Learned estimates of DFT results (not calculations).

Formula  Space group  Functional  Result
interface between iridium(111) and molybdenum mononitride (10−10) (δ-MoN type)  -  ML-r²SCAN+rVV10  film–substrate separation 1.9 angstrom
TiMnW2C4  Amm2, No. 38  ML-r2SCAN  worst-axis ρ_0λ 40 ×10⁻¹⁶ Ω m²
Y6MgCoIr3Ru  P3m1, No. 156  ML-r2SCAN  reflectance at 550 nm 48 %
BaZrSe4  C2/c, No. 15  ML-r²SCAN + spin-orbit coupling  E_g (r2SCAN+SOC) 0.9 eV
KCeS2  C2/m, No. 12  ML-r2SCAN  atomisation energy per atom 4.8 eV/atom
interface between gallium(010) and Zr-terminated strontium zirconate (101) (orthorhombic perovskite type)  -  ML-r²SCAN+rVV10  film–substrate separation 2.0 angstrom
CaBi4O9  P2/c  an ML model of an independent-particle absorption spectrum (r²SCAN, shifted to HSE06's gap)  birefringence (λ = 589 nm) 0.17
HfTi2Sb  Cmcm  ML-r2SCAN  hyperbolic spectral bandwidth Δ(ħω) 0.00 eV
Tl2S5  P2_12_12_1, No. 19  ML-r²SCAN+rVV10  amorphous limit of the lattice thermal conductivity 0.30 W m-1 K-1
HfPtAg2  Cmcm, No. 63  ML-r2SCAN  reflection dip wavelength λ_dip 472 nm
Ta3O7F  Pnma, No. 62  ML-r2SCAN  E_g (r2SCAN, no SOC) 3.0 eV
Y6RbSe3S2  C2/m  ML-r2SCAN  ε_2^inter(0.5 eV) 54